| formula | symmetry | case | functional | remark | transition level above valence band (0/-1) [eV] |
|---|---|---|---|---|---|
| BaB2Se6 | No. 64 | Mo_Se | ML-HSE | further charges may be stable | 1.64 |
| Cs2KTaPo4 | No. 121 | V_Po | ML-r²SCAN+rVV10 with HSE06 band edges | further charges may be stable | 1.79 |
| Cu3VS4 | No. 215 | B_S | ML-r²SCAN with HSE06 band edges | further charges may be stable | 1.02 |
| SrLa8MgSi6O26 | P3 | Si vacancy | ML-r²SCAN with HSE06 band edges | further charges may be stable | 2.32 |
| BaGaF5 | P212121 | S on F's site | ML-HSE | further charges may be stable | 4.20 |
| ZrO2 | P42/nmc | Mn on Zr's site | ML-r²SCAN with HSE06 band edges | further charges may be stable | 2.36 |
| AgGaSi2P4 | I-42m | Mg on Ga's site | ML-HSE | further charges may be stable | 0.08 |
| tetragonal Ba2MgSi2O7 | - | N_Si | ML-r²SCAN with HSE06 band edges | further charges may be stable | 3.59 |
| Sr2ScGaS5 | No. 36 | P_S | ML-r²SCAN with HSE06 band edges | further charges may be stable | 1.15 |
| Tb3ONSe2 | C2/m | F on Se's site | ML-HSE | further charges may be stable; 4f levels left out | 3.03 |
| BaAl(BO3)F2 | P-62c | Mg on Al's site | ML-r²SCAN with HSE06 band edges | further charges may be stable | 2.20 |
| MgSe | No. 186 | N_Se | ML-DD-RSH-CAM | further charges may be stable | 1.33 |